Throughout this document, values are a machine-learned model's estimates of what the named functional would produce, not calculations or measurements. Some random noise has been added.

The entry for a vacant site bordered by two Bi in substitutional positions in diamond cubic Si with one copper atom in an interstitial position attached records the surrogate HSE interstitial binding energy (relative to the existing neutral cluster and a distant neutral interstitial, positive if bound) as 2.9 eV.
[surrogate HSE] The complex binding energy (positive means attraction) for neutral defects for the H_i-P_Si associate in zinc-blende Si0.5Ge0.5 (an ordered alloy) is 0.7 eV.
With the surrogate HSE functional, the cumulative binding energy for a monovacancy with one Mg and two Sb substituted in its first shell in α-Ge (remark: all defects neutral) works out to 4.83 eV.
[surrogate HSE] The binding energy Eb for neutral pair from neutral constituents (energy cost of separating the pair) for vanadium on Si's site next to interstitial Nb in diamond cubic Si (Fd-3m) is 1.9 eV.
For an interstitial platinum atom held at a vacancy whose nearest neighbours include four Bi in elemental silicon-I (remark: all defects neutral), surrogate HSE gives the binding energy of the added interstitial as 0.4 eV.
This section concerns a nearest-neighbor Au_{Ge}–Au_{Si} pair in zinc blende SiGe (an ordered alloy), whose complex binding energy (energy cost of separating the pair) for neutral defects in surrogate HSE is 0.56 eV.
The surrogate HSE data give the overall cluster binding energy (all species neutral, positive when more stable than the fully separated parts) for the Sn4V complex in diamond cubic Si (Fd-3m) as 3.62 eV.
When a single zirconium interstitial bound to a monovacancy with four Te substituted in its first shell in diamond cubic Si (Fd-3m, #227) (remark: all defects neutral) is treated with surrogate HSE, the stepwise interstitial binding energy is about 0.8 eV.
In the case of the Ca–Ga complex (Ca_Ge–Ga_Si) in zincblende Si0.5Ge0.5 (ordered mixed crystal), the E_bind (positive = bound) for neutral defects from surrogate HSE is 0.7 eV.
For manganese at a substitutional site paired with sulfur at a substitutional site in diamond cubic silicon (Fd-3m, cubic), the binding energy E$_b$ (energy cost of separating the pair) for neutral defects at the surrogate HSE level of theory is 2.5 eV.
As for Be on Si's site next to Ni on Ge's site in zinc-blende SiGe (F-43m, an ordered alloy), the binding energy (positive if they attract) (between neutral defects) with surrogate HSE comes out at -0.1 eV.
